Machine-learning estimates, not calculations

## Sr (0001) [P6<sub>3</sub>/mmc]/Ga<sub>2</sub>O<sub>3</sub> (0001) [R-3c] interface
ML-estimated r2SCAN+rVV10 results
remark: this method failed a lab check: work of separation
work of separation: 2.52 J/m²

## HfB<sub>12</sub> (111) [Fm-3m]/TiO<sub>2</sub> (101) [P4<sub>2</sub>/mnm] interface
ML-estimated r2SCAN+rVV10 results
remark: this method failed a lab check: work of separation
work of separation: 2.53 J/m²

## MoC (10-10) [P-6m2]/YSi<sub>2</sub> (10-11) [P6/mmm] interface
ML-estimated r2SCAN+rVV10 results
work of separation: 2.76 J/m²

## Fm-3m CsF(100) on P42/mnm CoF2(100)
ML-estimated r2SCAN+rVV10 results
work of separation: 0.33 J/m²

## Ti<sub>5</sub>Te<sub>4</sub> (100) [I4/m]/HgF<sub>2</sub> (111) [Fm-3m] interface
ML-estimated r2SCAN+rVV10 results
remark: this method failed a lab check: work of separation
work of separation: 2.1 J/m²

## GdNbO<sub>4</sub> (22-1) [C2/c]/CdF<sub>2</sub> (111) [Fm-3m] interface
ML-estimated r2SCAN+rVV10 results
work of separation: 1.66 J/m²

## Nb (100) [Im-3m]/SrSnO<sub>3</sub> (010) [Pnma] interface
ML-estimated r2SCAN+rVV10 results
remark: this method failed a lab check: work of separation
work of separation: 3.55 J/m²

## Hf<sub>2</sub>Ge (211) [I4/mcm]/NiMnSb (111) [F-43m] interface
ML-estimated r2SCAN+rVV10 results
work of separation: 3.1 J/m²

## Ca (111) bonded to fluorite-type ThO<sub>2</sub> (111)
ML-estimated r2SCAN+rVV10 results
remark: this method failed a lab check: a work of adhesion's change between two substrates
work of separation: 0.98 J/m²

## AcH<sub>2</sub> (111) [Fm-3m]/BN (0001) [P6<sub>3</sub>/mmc] interface
ML-estimated r2SCAN+rVV10 results
remark: this method failed a lab check: work of separation
work of separation: 0.22 J/m²

## SrZnF<sub>4</sub> (101) [I4<sub>1</sub>/a]/Rb<sub>2</sub>PbCl<sub>6</sub> (100) [Fm-3m] interface
ML-estimated r2SCAN+rVV10 results
work of separation: 0.36 J/m²

## VB (111) [Cmcm]/PrH<sub>2</sub> (110) [Fm-3m] interface
ML-estimated r2SCAN+rVV10 results
work of separation: 2.11 J/m²

## As (0001) [R-3m]/PtSb (10-10) [P6<sub>3</sub>/mmc] interface
ML-estimated r2SCAN+rVV10 results
work of separation: 0.45 J/m²

## Ni<sub>3</sub>B (001) [Pnma]/Li<sub>2</sub>CN<sub>2</sub> (101) [I4/mmm] interface
ML-estimated r2SCAN+rVV10 results
remark: this method failed a lab check: work of separation
work of separation: 1.12 J/m²

## Pm-3m Ti3InN(100) on Pm-3m KZnF3(110)
ML-estimated r2SCAN+rVV10 results
remark: this method failed a lab check: work of separation
work of separation: 1.41 J/m²

## P4132 Mo3Al2C(100) on I4/mcm Zr2Si(001)
ML-estimated r2SCAN+rVV10 results
work of separation: 4.87 J/m²

## Ti(0001) on Mo2B(101) (CuAl2 structure)
ML-estimated r2SCAN+rVV10 results
remark: this method has passed no lab check, and failed one on pairs that react
work of separation: 5.17 J/m²

## Mo (110) bonded to rutile-type ZnF<sub>2</sub> (110)
ML-estimated r2SCAN+rVV10 results
remark: this method failed a lab check: a work of adhesion's change between two substrates
work of separation: 1.04 J/m²

## MoO<sub>2</sub> (100) [P2<sub>1</sub>/c]/TiSi<sub>2</sub> (001) [Fddd] interface
ML-estimated r2SCAN+rVV10 results
work of separation: 2.39 J/m²

## TaNi<sub>3</sub> (010) [Pmmn]/Ni<sub>3</sub>P (100) [I-4] interface
ML-estimated r2SCAN+rVV10 results
work of separation: 4.91 J/m²

## TaIr<sub>3</sub> (100) [Pm-3m]/Cs (100) [Im-3m] interface
ML-estimated r2SCAN+rVV10 results
work of separation: 1.55 J/m²

## YCuO<sub>2</sub> (11-22) [P6<sub>3</sub>/mmc]/BaSnO<sub>3</sub> (110) [Pm-3m] interface
ML-estimated r2SCAN+rVV10 results
work of separation: 1.92 J/m²

## Ir (111) bonded to molybdenum disilicide-type WSi<sub>2</sub> (101)
ML-estimated r2SCAN+rVV10 results
remark: this method has passed no lab check, and failed one on pairs that react
work of separation: 4.45 J/m²

## P4/mmm MnIr(110) on Fm-3m Rh(111)
ML-estimated r2SCAN+rVV10 results
work of separation: 5.09 J/m²